Estimates, from a fitted model

fwiw the ML-estimated bulk modulus of Fe3P0.3S0.7 is 157 GPa
As for K2O3Rh (C2/m, No. 12), its ML-estimated bulk modulus K is 45 GPa.